Machine-learning estimates, not calculations

compound, method, remark, work per unit area to separate the interface into two free surfaces [J m-2]
Si3Ge (112) [diamond structure (110)] covered by SrRuO3 (100), surrogate r2SCAN+rVV10, this method failed a lab check: work of separation, 2.83
YPd3 (111) covered by Zn (0001), surrogate r2SCAN+rVV10, -, 2.38
Li2AgSb (110) covered by TiIr3 (111), surrogate r2SCAN+rVV10, this method failed a lab check: work of separation, 2.53
RhF3 (01-12) covered by Ba3P2O8 (0001), surrogate r2SCAN+rVV10, -, 0.61
HfC (100) covered by Fe3Al2Si4 (021), surrogate r2SCAN+rVV10, -, 2.68
Ti5Se4 (100) covered by RuAl (110), surrogate r2SCAN+rVV10, -, 1.85
P6/mmm YB2(11-20) on Fm-3m Cu(110), surrogate r2SCAN+rVV10, -, 3.22
hexagonal BN (0001) covered by CaMg2Sb2 (0001), surrogate r2SCAN+rVV10, -, 0.32
Fm-3m LaMg3(110) on I-42d CdSnAs2(110), surrogate r2SCAN+rVV10, this method failed a lab check: work of separation, 1.69
Pm-3m ThRh3(100) on P63/mmc Nb2GaC(0001), surrogate r2SCAN+rVV10, -, 5.62
rhombohedral LaAlO3 (01-12) covered by Pd4Se (001), surrogate r2SCAN+rVV10, this method failed a lab check: work of separation, 1.84
GaSb (100) covered by HoHg (111), surrogate r2SCAN+rVV10, this method failed a lab check: work of separation, 2.39